Surrogate-model predictions

compound & theory & remark & work of separation [J/m²] \\
\hline
film of face-centered cubic silver(100) on β-TeO$_3$(11-20) & ML-r2SCAN+rVV10 & this method failed a lab check: work of separation & 2.13 \\
film of rhombohedral nickel subsulfide (10-11) on cubic BaNbO$_3$(100) & ML-r2SCAN+rVV10 & - & 1.87 \\
film of trigonal calcium magnesium nitride (10-11) on tetragonal potassium azide (112) & ML-r2SCAN+rVV10 & - & 0.49 \\
film of rhombohedral PdCoO$_2$(0001) on cubic tantalum carbide (100) & ML-r2SCAN+rVV10 & - & 3.96 \\